Machine-learning estimates, not calculations

crystal, method, remark, work of separation [J/m²]
CuZn (110) coating on baddeleyite-type HfO2 (001), ML-predicted r2SCAN+rVV10, this method failed a lab check: a work of adhesion's change between two substrates, 0.9
Al (001) coating on rutile-type GeO2 (101), ML-predicted r2SCAN+rVV10, this method failed a lab check: a work of adhesion's change between two substrates, 2.7